Predictions of a model fitted to DFT for known or invented materials.

an ML model of a learned potential predicts that amorphous Mg49Al46Si5 oxide has a density of 2.86 g/cm³.

an ML model of a learned potential predicts that melt-quenched amorphous Mg-Si-Y-Ti-O-N (cation ratio Mg:Si:Y:Ti = 36:34:22:8, N/(N+O) = 0.31) has a density of 3.58 g/cm³.

an ML model of a learned potential predicts that melt-quenched amorphous TaGeOx (Ta:Ge = 71:29) has a density of 5.59 g/cm³.

an ML model of a learned potential gives melt-quenched amorphous Ga–Ge–S (18 at.% Ga, 24 at.% Ge and 58 at.% S) a density of 3.31 g/cm³.

an ML model of a learned potential predicts that melt-quenched amorphous Y-Si-Ti-O-N (cation ratio Y:Si:Ti = 47:40:13, N/(N+O) = 0.37) has a density of 4.21 g/cm³.

an ML model of a learned potential predicts that amorphous Si92Sr4Sc4 oxynitride with 18% N has a density of 2.53 g/cm³.

an ML model of a learned potential gives melt-quenched amorphous TaSiSrOx (Ta:Si:Sr = 61:21:18) a density of 5.77 g/cm³.

an ML model of a learned potential gives amorphous Te58Sr42 oxynitride with 9% N a density of 4.52 g/cm³.